Surrogate-model predictions for known or invented materials (not first-principles results)

With ML-r²SCAN+rVV10, we obtain for orthorhombic InGaN2(110) [wurtzite (10-10)]/tetragonal CuBSe2(101) (remark: this method failed a lab check) a work of interfacial separation of 1.39 J m-2. Calculations on M'-GdTaO4(010)/rhombohedral KLaS2(10-14) with ML-r²SCAN+rVV10 (remark: this method failed a lab check) yield a work of interfacial separation of 0.65 J m-2.